Estimated by a model fitted to DFT

crystal & method & remark & work of separation [J/m²] \\
\hline
Pm-3m ScPd3(110) on Fm-3m AgBr(100) & surrogate r2SCAN+rVV10 & this method failed a lab check: work of separation & 1.7 \\
C2/c Cu6Sn5(100)/Pm-3m RuAl(110) & surrogate r2SCAN+rVV10 & - & 2.9 \\